## orthorhombic Y-Rh-Pt-Ga compound Y2RhPtGa4 in Amm2
ML-DFT-r2SCAN results
universal elastic anisotropy index: 0.98

## KRb7LaI10Br in Fm-3m
ML-r2SCAN+rVV10 shifted to the HSE06 gap results
n_∞: 1.71

## MgZr3Pd4 in P42/nmc
ML-DFT-r2SCAN results
elastic tensor component C66: 30.0 GPa

## hexagonal Ca6Lu2TiP6O26 in P-6
ML-DFT-HSE06 results
sub-bandgap reflectance: 0.0671

## orthorhombic Hg2CdS2Se in Cmc21
ML-r2SCANh results
calculated density: 6.80 g cm⁻³

## hexagonal boron tribromide in P63/m
ML-r2SCAN+rVV10 results
energy difference between the first and second conduction bands: 0.02 eV

## orthorhombic Rb17TlI3Cl17 in Ama2
ML-r2SCAN+rVV10 results
E_coh (SOC): 3.09 eV per atom

## PrIr4B4 in P42/n
ML-DFT-r2SCAN results
calculated density: 13.5 g cm⁻³

## orthorhombic Ac-Pd-Ga compound Ac3PdGa3 in Imm2
ML-DFT-r2SCAN results
transverse contraction ratio: 0.350

## orthorhombic sodium niobium nitride NaNbN2 in Pnma
ML-DFT-HSE06 results
magnetic moment: 0.000 μB per atom

## tetragonal manganese titanium oxide Mn5Ti3O12 in I41/a
ML-r2SCAN+U results
energy offset ΔE to the next same-spin valence band: 0.002 eV

## tetragonal strontium nickel ruthenium germanide SrNiRuGe2 in I-4m2
ML-DFT-r2SCAN results
α_s (opaque sample): 49.0 %

## monoclinic Tl3InSn3As6O24 in Pc
ML-r2SCAN shifted to the HSE06 gap results
n_∞: 1.83

## triclinic C8H15NO6 in P1
ML-r2SCAN+rVV10 results
elastic tensor component C13: 16 GPa

## monoclinic Mn-Pd compound MnPd in P21/c
ML-DFT-r2SCAN results
absorptive part of the interband relative permittivity at 3 eV: 16.6

## orthorhombic La3GeSb in Cmmm
ML-r2SCAN+rVV10 results
elastic tensor component C13: 36 GPa

## tetragonal Ba3Sr2Si4S13 in P4/mmm
ML-DFT-HSE06 results
estimated minimum direct band gap: 3.68 eV

## orthorhombic strontium gallium arsenide Sr3Ga2As4 in Pnnm
ML-r2SCAN+rVV10 results
magnetic moment: 0.000 μB per atom

## orthorhombic LiSb2Te3 in Immm
ML-r2SCAN+rVV10 results
bulk modulus of elasticity: 43 GPa

## rhombohedral Al-Ag-Bi-Pd compound Al3Ag3Bi8Pd4 in R-3
ML-DFT-r2SCAN results
absorptive part of the interband relative permittivity at 2 eV: 26.9

## tetragonal ruthenium monosulfide in P4/nmm
ML-DFT-r2SCAN results
vibrational energy at 0 K: 45.9 meV atom⁻¹

## SrPd2Sn5 in P2/m
ML-DFT-r2SCAN results
intensity reflection coefficient at 550 nm: 65.0 %

## cubic Li4P6O12S in I-43m, O self-interstitial
ML-DFT-HSE06 results
remark: further charges may be stable
charge-state transition level (+1/0) under the CBM: 5.23 eV

## orthorhombic calcium nickel bismuth oxide Ca6Ni2Bi2O11 in Cmmm
ML-DFT-r2SCAN results
vibrational free energy F_vib at T = 1000 K: -267 meV atom⁻¹